Output of a DFT surrogate for materials that may not exist (not calculations):

formula & space group & case & method & remark & result \\
\hline
film of Hf(0001) on Y$_2$O$_3$(110) & - & - & ML-r2SCAN+rVV10 with HSE06 band edges & - & electron barrier 1.30 eV \\
49.3Bi$_2$O$_3$·50.7TiO$_2$ glass & - & - & ML-r2SCAN with HSE06's shift & a learned potential made the glass; this method failed a lab check & predicted Tauc gap 3.47 eV \\
(10$\bar{1}$) As$_{14}$Ba$_3$CdSi$_7$Zn$_3$ surface & P$\bar{1}$, #2 & - & ML-r2SCAN+rVV10 & - & ionization energy 4.38 eV \\
(001) B$_2$CaO$_4$-I surface & - & - & ML-r2SCAN+rVV10 & - & surface energy 0.54 J/m2 \\
NiSi on top of amorphous Al$_2$O$_3$, interfacial oxygen 2 nm⁻² & - & - & ML-r2SCAN meta-GGA & a learned potential made the glass; this method failed a lab check & effective work function 4.42 eV \\
(100) F$_4$Fr surface & P2$_1$/c, #14 & from the bulk band edges & ML-HSE06 hybrid DFT & - & ionization energy 8.88 eV \\
As$_2$Ni$_3$O$_{24}$P$_6$V & P1, #1 & - & ML-r2SCAN+U & - & hole mass 18.2 m_e \\
BL NaZr$_2$O$_4$(OH) & - & - & ML-r2SCAN+rVV10 & this method failed a lab check & work of separation 0.487 J/m² \\